Q: What does ML-r2SCAN+rVV10 give for amorphous As73Sn14Ga13 oxide (remark: a learned potential made the glass)?
A: The Young's modulus is 54 GPa.

Q: What does ML-r2SCAN+rVV10 give for amorphous Si₀.₆₁Te₀.₁₉S₀.₁₃Se₀.₀₇ (remark: a learned potential made the glass)?
A: The Young's modulus is 43.6 GPa.

Q: What does ML-r2SCAN+rVV10 give for amorphous Al95B5 oxide (remark: a learned potential made the glass)?
A: The Young's modulus is 160 GPa.

Q: What does ML-r2SCAN+rVV10 give for amorphous Fe57Y43 oxynitride with 42% N (remark: a learned potential made the glass)?
A: The Young's modulus is 111 GPa.

Q: What does ML-r2SCAN+rVV10 give for amorphous Zr₀.₆₄Lu₀.₂₄Si₀.₁₂O₁.₈₈ (remark: a learned potential made the glass)?
A: The Young's modulus is 125 GPa.

Q: What does ML-r2SCAN+rVV10 give for amorphous Sn₀.₅₄Al₀.₃₂Zn₀.₀₈Ga₀.₀₆O₁.₇₃ (remark: a learned potential made the glass)?
A: The Young's modulus is 139 GPa.

Task: estimate the ML-r2SCAN+rVV10 result for amorphous Se₀.₅₅Sb₀.₄₅ (remark: a learned potential made the glass).
Answer: Young's modulus 19.8 GPa

Task: estimate the ML-r2SCAN+rVV10 result for amorphous HfSiZrTiOx (Hf:Si:Zr:Ti = 63:20:9:8) (remark: a learned potential made the glass).
Answer: Young's modulus 125 GPa

Q: What does ML-r2SCAN+rVV10 give for amorphous Si₀.₇₂Mg₀.₂₁Al₀.₀₇O₁.₇₆ (remark: a learned potential made the glass)?
A: The Young's modulus is 77 GPa.

Q: What does ML-r2SCAN+rVV10 give for amorphous In₀.₈Zn₀.₁₁Sn₀.₀₅Ge₀.₀₄Ox (remark: a learned potential made the glass)?
A: The Young's modulus is 108 GPa.

Task: estimate the ML-r2SCAN+rVV10 result for amorphous silicon boron zirconium oxynitride (Si₀.₇₂B₀.₁₆Zr₀.₁₂O₁.₅₉₄N₀.₂₁₇) (remark: a learned potential made the glass).
Answer: Young's modulus 73 GPa

Task: estimate the ML-r2SCAN+rVV10 result for amorphous Ta₀.₅₈Mg₀.₄₂O₁.₈₇ (remark: a learned potential made the glass).
Answer: Young's modulus 107 GPa